Properties predicted by machine learning (not simulated directly):

Q: What does ML-r2SCAN with HSE06 band edges give for LaPt₅ on top of α-Ga₂O₃(0001) (remark: this method failed a lab check)?
A: The Schottky barrier Φ_n is 1.25 eV.

Q: What does ML-r2SCAN with HSE06 band edges give for ScB₁₂ on top of GaN(101̄0) (remark: this method failed a lab check)?
A: The Schottky barrier Φ_n is 0.73 eV.

Q: What does ML-r2SCAN with HSE06 band edges give for Pd2B on diamond(111) (remark: this method failed a lab check)?
A: The Schottky barrier Φ_n is 4.29 eV.

Task: estimate the ML-r2SCAN with HSE06 band edges result for YRh₂ on top of AlAs(110) (remark: this method failed a lab check).
Answer: Schottky barrier Φ_n 0.74 eV